Ni3Mg [P63/mmc] was studied in ML-DFT-r2SCAN, where its net magnetic moment equals 0.314 μB per atom.
MnNbIrPt [Pmmm] was studied in ML-DFT-r2SCAN, where its net magnetic moment equals 0.632 μB per atom.
CaIn7 [Immm] was studied in ML-DFT-r2SCAN, where its net magnetic moment equals 0.000 μB per atom.
Within ML-DFT-r2SCAN, Sc4Ir7In6 [Im-3m] is found to have a net magnetic moment of 0.001 μB per atom.